In place of calculations or measurements, all entries below give a machine-learned model's estimate of what the named method would yield. Some random noise has been added.

In this work, the defect binding energy (pair and separate parts all uncharged, positive means bound) for the nearest-neighbour configuration of Sr on the Si sublattice and H on a host lattice site in silicon at the ML-predicted HSE06 level is about 3.3 eV.
The ML-predicted HSE06 functional places the defect-pair binding energy for one Ru atom in an interstitial position with C occupying one Ge site as its nearest neighbour in SiGe (F-43m) (remark: all defects neutral) at 0.5 eV.
Turning to an interstitial Zr atom next to the Zn_Ge substitutional defect in germanium (remark: all defects neutral), the ML-predicted HSE06 pairwise binding energy amounts to 2.0 eV.
ML-predicted HSE06 | Ge (Fd-3m) containing one Au atom in an interstitial position attached to a vacancy whose nearest neighbours include one Sb (remark: all defects neutral) | interstitial trapping energy | about 4.06 eV
Estimated pair binding energy for the first-neighbour pair formed by interstitial vanadium and a single Zn interstitial in germanium (remark: all defects neutral) (ML-predicted HSE06): 1.4 eV.
The interstitial trapping energy that ML-predicted HSE06 assigns to an extra Fe atom between lattice sites trapped by the vacancy-dopant cluster N4V in Ge (Fd-3m) (remark: all defects neutral) is about 1.2 eV.
What does ML-predicted HSE06 give for the total binding energy (fully separated minus clustered, neutral charge states throughout) of a monovacancy with three In and one Al substituted in its first shell in Ge? about 3.5 eV.
Here the neutral complex binding energy for one Ru atom in an interstitial position as a nearest neighbour of one Nb atom in place of a host Ge atom in Ge (Fd-3m) is given by ML-predicted HSE06 as 1.9 eV.
Method: ML-predicted HSE06; property: incremental interstitial binding energy; structure: interstitial vanadium held at a vacant site bordered by two Al in substitutional positions in germanium (remark: all defects neutral); value: about 2.6 eV.
With the ML-predicted HSE06 functional, the neutral-state binding energy for Zr occupying one Ge site and an interstitial Li atom in adjacent positions in the SiGe, ordered as zinc blende (the real alloy is random) lattice works out to 0.6 eV.
The ML-predicted HSE06 number for the interstitial binding energy (relative to the existing neutral cluster and a distant neutral interstitial, positive if bound) of a vacancy whose nearest neighbours include four Sn in germanium with one Ta atom in an interstitial position attached is 2.1 eV.
In ML-predicted HSE06, the interstitial-to-cluster binding energy associated with the defect in Si (Fd-3m) made by adding an extra Zn atom between lattice sites to a single ZnV defect (remark: all defects neutral) is about 4.2 eV.
The short answer is that the ML-predicted HSE06 binding energy for silicon with substitutional Re on the Si site sitting right next to substitutional Re (remark: all defects neutral) is 1.5 eV.
In the ML-predicted HSE06 description of Hf substituting for Ge immediately neighbouring substitutional Pt on the Ge site in germanium (remark: all defects neutral), the pairwise binding energy is 1.13 eV.
System: a cluster of two Ge and two In substituted next to a vacancy in silicon; functional: ML-predicted HSE06; total binding energy (energy released on assembling the neutral cluster from isolated neutral defects): about 4.4 eV.
With ML-predicted HSE06, the neutral complex binding energy for the Cd_Ge substitutional defect directly beside H on the Si sublattice in SiGe, ordered as zinc blende (the real alloy is random) is about 1.8 eV.
